Machine-learning estimates, not calculations

Q: What does estimated HSE06 give for tungsten substituting for indium beside substitutional tellurium on the oxygen sublattice in c-In2O3?
A: The binding energy (positive if they attract) (Te_O(0) + W_In(+3) + e⁻ → Te_O–W_In(+2)) is 0.43 eV.